Formula  Space group  Case  Theory  Surface formation energy [J m⁻²]
Sb₂TeS₈  P2₁/c, monoclinic  (1 0 0) surface plane  ML-r²SCAN  0.1
FeCuCl₄  P4̄2c, tetragonal  (2 1 1) surface plane  ML-r2SCAN+U+rVV10  0.3
MoTlLiO₄  Cm, monoclinic  (1 3 0) surface plane  ML-r²SCAN  0.3
ordered Ga₀.₁₂₅Al₁.₈₇₅CS  C2, monoclinic  (0 0 1) surface plane  ML-r²SCAN  1.5
Cr3TeS  P21/m  (10-1) surface  ML-r²SCAN  0.5
Co₂Fe₃Cr₅Al₅O₂₀  P222, orthorhombic  (1 1 0) surface plane  ML-r2SCAN+U  1.7
LaV2Si2C  P4/mmm  (111) surface  ML-GGA-PBEsol  1.9
HfV2  Fd-3m  (110) surface  ML-r²SCAN  2.2
Rh₃Pt  P4₂/mnm, tetragonal  (1 1 0) surface plane  ML-r2SCAN+rVV10  2.8
Sr₆GeN₂Te  Pmn2₁, orthorhombic  (0 0 1) surface plane  ML-r²SCAN  0.6
Lu2Mn2O5  P-3m1  (0001) surface  ML-r2SCAN+U+rVV10  0.5
TaCuNa₂Se₄  P4̄2m, tetragonal  (1 1 0) surface plane  ML-r²SCAN  0.2